Properties predicted by machine learning for possibly hypothetical materials (not calculations):

We ran ML-r2SCAN+rVV10 with HSE06 band edges on a film of A15 W(110) on SrTiO3(110) (remark: this method failed a lab check) and found that its E_c − E_F at the interface is 0.15 eV.
When a film of TaB2(0001) on PtS(101) is calculated with ML-r2SCAN+rVV10 with HSE06 band edges (remark: this method failed a lab check), the E_c − E_F at the interface is 0.79 eV.
When a film of TmTl(100) on CaTe(100) is calculated with ML-r2SCAN+rVV10 with HSE06 band edges (remark: this method failed a lab check; 4f levels left out), the E_c − E_F at the interface is 0.08 eV.
We ran ML-r2SCAN+rVV10 with HSE06 band edges on Fm-3m Al(111) on I4/mmm Sr4As2O(101) (remark: this method failed a lab check) and found that its E_c − E_F at the interface is 0.53 eV.
When a film of Mo(110) on Sb2S3(100) is calculated with ML-r2SCAN+rVV10 with HSE06 band edges (remark: this method failed a lab check), the E_c − E_F at the interface is 0.91 eV.
When a film of SrAg5(11-21) on SnO2(100) is calculated with ML-r2SCAN+rVV10 with HSE06 band edges (remark: this method failed a lab check), the E_c − E_F at the interface is -0.41 eV.
We ran ML-r2SCAN+rVV10 with HSE06 band edges on a film of TaNi3(100) on trigonal La2O3(0001) (remark: this method failed a lab check) and found that its E_c − E_F at the interface is 1.64 eV.
We ran ML-r2SCAN+rVV10 with HSE06 band edges on P-6m2 WC(10-10) on P42/mnm TiO2(100) (remark: this method failed a lab check) and found that its E_c − E_F at the interface is 0.86 eV.